zinc gallium indium oxide glass (Ga/(Zn+Ga+In) = 0.37, In/(Zn+Ga+In) = 0.24) by ML-r2SCAN+rVV10 (remark: a learned potential made the glass) => ΔEf -1.79 eV/atom
InSbSe3 in Fdd2, Sb_i migration, ion charge: 2, path: the easiest by ML-r2SCAN on a learned potential's paths => activation energy for migration 0.54 eV
Ti2O(PO4)2·H2O in P21 by ML-DFT-r2SCAN => formation energy from the elements -2.52 eV/atom
Cs3K6Mg2Cd4Cl21 in C2/c by ML-r2SCAN+rVV10 => formation energy from the elements -2.03 eV/atom
BaIr2Ga2(24-1) slab in P2 by ML-DFT-r2SCAN => work function 3.59 eV
ordered Ga0.5Al0.5Sb in I-42d by ML-HSEsol => static dielectric constant ε0 12.6
C13I12VZn8 in P-1 by ML-r2SCAN+rVV10 => conduction-band effective mass 2.20 m₀
Al0.25In0.75As/Al0.75In0.25As interface, coherently strained to (001)-oriented In0.375Al0.625As by ML-HSE06 + spin-orbit coupling (remark: this method failed a lab check) => VBM of In0.75Al0.25As relative to In0.25Al0.75As 0.35 eV
KSbSe2 in Fd-3m by ML-DFT-r2SCAN => ε_elec from r2SCAN 9.1
HfN(100) contact to SnS monolayer by ML-r2SCAN+rVV10 => work of adhesion W_adh for rigid separation 1.93 J/m2
RhN4 in I4/m by ML-DFT-r2SCAN => formation energy from the elements 0.26 eV/atom
RuBe2H6 in R-3, temperature: 300 by ML-r2SCAN+rVV10 => r2SCAN-BTE orientationally averaged lattice thermal conductivity at 300 K in the isotopically pure limit 8.8 W/mK
VP4 on Ge(111) by ML-r2SCAN with HSE06 band edges (remark: this method failed a lab check) => ΦBn 0.52 eV
C2/m TaAs2(100) on I4/mmm Nd2O2Te(102) by ML-r2SCAN+rVV10 with HSE06 band edges (remark: this method failed a lab check; 4f levels left out) => ΦBn 1.41 eV
film of PbSe(110) on HfB2(10-11), coincidence cell 2 by ML-r2SCAN+rVV10 (remark: this method failed a lab check) => work of interfacial separation 1.39 J/m2
Al-terminated Ti3AlC2(0001)/Re(0001) interface by ML-r2SCAN+rVV10 (remark: this method failed a lab check) => work of separation (WoS) 4.22 J/m2
β-AlGaO3/β-Al0.75In0.5Ga0.75O3 interface, coherently strained to (001)-oriented β-Al1.25In0.5Ga0.25O3 by an ML model of a dielectric-dependent hybrid + spin-orbit coupling (remark: this method failed a lab check) => VBM of β-AlGaO3 relative to β-Al0.75In0.5Ga0.75O3 -0.19 eV
Ge0.67Mg0.33Ox glass by ML-r2SCAN+rVV10 (remark: a learned potential made the glass) => Young's modulus (Y) 81 GPa
La2Au2Al in Immm by ML-DFT-PBEsol => electron-phonon resistivity at 300 K 76 micro-ohm cm
K3NaGe2Te4Se2 in P-1 by ML-r2SCAN+rVV10 => conduction-band effective mass 0.87 m₀
Ba3Zn2In10Pd25 in Cmmm by ML-DFT-r2SCAN => ωp 3.13 eV
KTlO2 in P63/mmc by ML-r2SCANh => static dielectric constant ε0 12.9
amorphous As45Si8Te23Se24 by ML-r2SCAN+D3 (remark: a learned potential made the glass) => predicted Eg excluding tail states 1.37 eV
La2O3(0001)/CoAl(110) interface by ML-r2SCAN+rVV10 (remark: this method failed a lab check) => work of separation (WoS) 1.18 J/m2
HfTaONS2 in P21 by ML-HSE06, on the structure from r2SCAN+rVV10 => high-frequency dielectric constant (HSE06) 8.0
MgAl2O4(001)/Ag(111) interface by ML-r2SCAN+rVV10 with HSE06 band edges => ΦBn 3.26 eV
film of Zn on ZnO(10-10) by ML-DFT-r2SCAN => interfacial energy γ 0.80 J/m2
non-crystalline Co0.54Fe0.38Ta0.08 by ML-DFT-r2SCAN (remark: a learned potential made the glass) => density ρ 9.42 g cm⁻³
ZrC(001)/Sb(0001) interface by ML-r2SCAN+rVV10 (remark: this method failed a lab check) => work of separation (WoS) 0.77 J/m2
Pt2Ga3(01-11) slab in P-3m1 by an ML model of the study of adsorption in HSE06+D4 (starting from r2SCAN's structures) => adsorption energy of hydrogen from HSE06 with the D4 dispersion correction 0.01 eV
Sn in I41/amd, dilute Bi solute by ML-DFT-r2SCAN => solution energy relative to the elemental solute 0.23 eV
Ti5Sn3 on Si(001) by ML-DFT-r2SCAN => interfacial energy γ 0.17 J/m2